Estimates for ideal, clean interfaces

With surrogate r²SCAN+rVV10, we obtain for a film of P-6m2 NbN (10-10) on F-43m CdS (100) (remark: this method failed a lab check: work of separation) an ideal work of separation of 0.6 J/m2.